Estimated by a model fitted to DFT

surrogate r²SCAN+rVV10 predicts that a Nb3B2(100) [P4/mbm]/LuVO4(110) [I41/amd] stack (remark: this method failed a lab check: work of separation) has a work of separation (WoS) of 2.11 J/m2. surrogate r²SCAN+rVV10 gives a FeSn(20-21) [P6/mmm]/ZrS(001) [P4/nmm] stack a work of separation (WoS) of 0.78 J/m2. surrogate r²SCAN+rVV10 predicts that Pm-3n Mo3Ge(111) on P4/nmm LaOF(101) (remark: this method failed a lab check: work of separation) has a work of separation (WoS) of 1.93 J/m2. surrogate r²SCAN+rVV10 predicts that a Ni3B(010) [Pnma]/Cu3Al(001) [Pmmn] stack has a work of separation (WoS) of 4.81 J/m2.